Estimated by a model fitted to DFT

* TiRe (111) [Pm-3m]/NaLuS2 (0001) [R-3m]: ML-r²SCAN+rVV10 (remark: this method failed a lab check: work of separation) work of separation (WoS) 1 J m⁻²
* YbIn (100) [Pm-3m]/WS2 (0001) [P63/mmc]: ML-r²SCAN+rVV10 (remark: this method failed a lab check: work of separation) work of separation (WoS) 1.4 J m⁻²
* Ga (111) [Cmce]/SrGa4 (101) [I4/mmm]: ML-r²SCAN+rVV10 work of separation (WoS) 1.8 J m⁻²
* Cu3Au (110) [Pm-3m]/YPt2 (110) [Fd-3m]: ML-r²SCAN+rVV10 work of separation (WoS) 3.6 J m⁻²
* LaLuO3 (100) [Pnma]/CeO2 (111) [Fm-3m]: ML-r²SCAN+rVV10 work of separation (WoS) 1.6 J m⁻²
* BaNbO3 (100) [Pm-3m]/SnO2 (110) [P42/mnm]: ML-r²SCAN+rVV10 (remark: this method failed a lab check: work of separation) work of separation (WoS) 1.8 J m⁻²
* Cs2O (0001) [R-3m]/SrCl2 (111) [Fm-3m]: ML-r²SCAN+rVV10 work of separation (WoS) 0.2 J m⁻²
* AgBr (110) [Fm-3m]/K3AuO (110) [Pm-3m]: ML-r²SCAN+rVV10 work of separation (WoS) 0.7 J m⁻²
* ZnSb2O6 (101) [P42/mnm]/GaF3 (01-12) [R-3c]: ML-r²SCAN+rVV10 work of separation (WoS) 1.6 J m⁻²
* Pt2Si (101) [I4/mmm]/Ni3Sn4 (001) [C2/m]: ML-r²SCAN+rVV10 work of separation (WoS) 2.2 J m⁻²
* NbIr (101) [P4/mmm]/La2O2S (01-11) [P-3m1]: ML-r²SCAN+rVV10 (remark: this method failed a lab check: work of separation) work of separation (WoS) 1.5 J m⁻²
* Im-3m V(110) on Cmcm ScGe2(010): ML-r²SCAN+rVV10 work of separation (WoS) 4.3 J m⁻²
* ZrW2 (110) [Fd-3m]/Tb (0001) [P63/mmc]: ML-r²SCAN+rVV10 work of separation (WoS) 3.8 J m⁻²
* R-3 CaSnO3(10-14) on Pnma LaFeO3(100): ML-r²SCAN+rVV10 work of separation (WoS) 1.7 J m⁻²
* RuSb2 (010) [Pnnm]/RbF (100) [Fm-3m]: ML-r²SCAN+rVV10 work of separation (WoS) 0.2 J m⁻²
* Ni2In3 (10-10) [P-3m1]/TmTl (110) [Pm-3m]: ML-r²SCAN+rVV10 work of separation (WoS) 2.2 J m⁻²
* Cd (0001) [P63/mmc]/Pd20Te7 (11-20) [R-3]: ML-r²SCAN+rVV10 work of separation (WoS) 1.8 J m⁻²
* Ru (10-10) [P63/mmc]/Fe2O3 (01-12) [R-3c]: ML-r²SCAN+rVV10 (remark: this method failed a lab check: work of separation) work of separation (WoS) 2.1 J m⁻²
* Nb(110) on Y2SiO5(−111) (X2 oxyorthosilicate structure): ML-r²SCAN+rVV10 (remark: this method failed a lab check: a work of adhesion's change between two substrates) interfacial cleavage energy 1.5 J m⁻²
* Pd (100) [Fm-3m]/Cu (111) [Fm-3m]: ML-r²SCAN+rVV10 work of separation (WoS) 3.6 J m⁻²
* Na (111) [Im-3m]/LaB6 (111) [Pm-3m]: ML-r²SCAN+rVV10 work of separation (WoS) 1.1 J m⁻²
* R-3m RbHoO2(10-11) on F-43m AlAs(110): ML-r²SCAN+rVV10 work of separation (WoS) 1 J m⁻²
* Ti (10-10) [P63/mmc]/SrZnF4 (001) [I41/a]: ML-r²SCAN+rVV10 (remark: this method failed a lab check: work of separation) work of separation (WoS) 1.7 J m⁻²
* Hf (0001)–C (111) (diamond type) interface: ML-r²SCAN+rVV10 (remark: this method failed its lab check) interfacial cleavage energy 3.1 J m⁻²
* MoP (0001) [P-6m2]/Si (100) [Fd-3m]: ML-r²SCAN+rVV10 (remark: this method failed a lab check: work of separation) work of separation (WoS) 4.3 J m⁻²
* Ti (10-10) [P63/mmc]/Nb2C (100) [Pnma]: ML-r²SCAN+rVV10 work of separation (WoS) 4.7 J m⁻²
* TiSi2 (111) [Fddd]/CoF2 (100) [P42/mnm]: ML-r²SCAN+rVV10 (remark: this method failed a lab check: work of separation) work of separation (WoS) 0.5 J m⁻²
* Ce (001)–TiSi2 (111) (C54 type) interface: ML-r²SCAN+rVV10 (remark: this method has passed no lab check, and failed one on pairs that react) interfacial cleavage energy 2.7 J m⁻²
* Ti3Ge (101) [I-4]/Co (110) [Fm-3m]: ML-r²SCAN+rVV10 work of separation (WoS) 4.4 J m⁻²
* CoAl (100) [Pm-3m]/Co2FeSi (111) [Fm-3m]: ML-r²SCAN+rVV10 work of separation (WoS) 5.8 J m⁻²
* Al (110) [Fm-3m]/TiIr3 (111) [Pm-3m]: ML-r²SCAN+rVV10 work of separation (WoS) 3.9 J m⁻²
* I4/mmm Ba3In2O6(001) on I-4 ZnGa2Te4(100): ML-r²SCAN+rVV10 work of separation (WoS) 0.3 J m⁻²